## monolayer ZrSe2 on TiN(100)
ML-r²SCAN+rVV10 with HSE06 band edges results
remark: this method failed a lab check
φ$_{Bn}$: 0.18 eV

## single-layer ZrS$_{2}$ contacted by TaN(100)
ML-r²SCAN+rVV10 with HSE06 band edges results
remark: this method failed a lab check
φ$_{Bn}$: 0.36 eV

## single-layer SnSe$_{2}$ contacted by Au(100)
ML-r²SCAN+rVV10 with HSE06 band edges results
remark: this method failed a lab check
φ$_{Bn}$: 0.03 eV

## single-layer ZrSe$_{3}$ contacted by Sb(0001)
ML-r²SCAN+rVV10 with HSE06 band edges results
remark: this method failed a lab check
φ$_{Bn}$: 0.40 eV

## single-layer WSSe (Se side down) contacted by Al(100)
ML-r²SCAN+rVV10 with HSE06 band edges results
remark: this method failed a lab check
φ$_{Bn}$: 1.07 eV

## single-layer WS$_{2}$ contacted by NbS$_{2}$
ML-r²SCAN+rVV10 with HSE06 band edges results
remark: this method failed a lab check
φ$_{Bn}$: 1.98 eV

## single-layer h-BN contacted by NiTe$_{2}$
ML-r²SCAN+rVV10 with HSE06 band edges results
remark: this method failed a lab check
φ$_{Bn}$: 3.41 eV

## single-layer Bi$_{2}$Te$_{3}$ contacted by HfN(100)
ML-r²SCAN+rVV10 with HSE06 band edges results
remark: this method failed a lab check
φ$_{Bn}$: -0.89 eV

## single-layer PtS$_{2}$ contacted by Os(10$\bar{1}$0)
ML-r²SCAN+rVV10 with HSE06 band edges results
remark: this method failed a lab check
φ$_{Bn}$: 1.52 eV

## single-layer InSe contacted by PdBi$_{2}$
ML-r²SCAN+rVV10 with HSE06 band edges results
remark: this method failed a lab check
φ$_{Bn}$: 0.08 eV

## single-layer MoSSe (Se side down) contacted by Sn(101)
ML-r²SCAN+rVV10 with HSE06 band edges results
remark: this method failed a lab check
φ$_{Bn}$: 0.88 eV

## single-layer PtSe$_{2}$ contacted by NbC(100)
ML-r²SCAN+rVV10 with HSE06 band edges results
remark: this method failed a lab check
φ$_{Bn}$: 0.55 eV